ML estimates for known or invented materials (not first-principles results):

Compound, Functional, Electron barrier [eV]
interface between beryllium (0001) and calcium titanate (001), ML-r2SCAN+rVV10 with HSE06 band edges, 0.15
interface between cobalt (0001) and α-cristobalite-structured silica (101), ML-r2SCAN+rVV10 with HSE06 band edges, 3.91
interface between Pt3Sn (111) and scandium oxide (110), ML-r2SCAN+rVV10 with HSE06 band edges, 2.87
interface between iron (110) and yttrium oxyfluoride (0001), ML-r2SCAN+rVV10 with HSE06 band edges, 2.73
interface between bismuth (0001) and Hf-ended strontium hafnate (010), ML-r2SCAN+rVV10 with HSE06 band edges, 3.12
interface between indium (101) and potassium bromide (110), ML-r2SCAN+rVV10 with HSE06 band edges, 2.18
interface between chromium (110) and BaO-ended barium titanate (001), ML-r2SCAN+rVV10 with HSE06 band edges, 0.37
interface between silver (111) and strontium stannate (001), ML-r2SCAN+rVV10 with HSE06 band edges, 0.44
interface between iridium (001) and hafnium silicate (100), ML-r2SCAN+rVV10 with HSE06 band edges, 3.27
Cd(0001) on InTaO4(010) (wolframite structure), ML-r2SCAN+rVV10 with HSE06 band edges, 1.85
interface between calcium (111) and rutile-structured germanium dioxide (110), ML-r2SCAN+rVV10 with HSE06 band edges, 0.24
interface between palladium (111) and lanthanum phosphate (010), ML-r2SCAN+rVV10 with HSE06 band edges, 4.29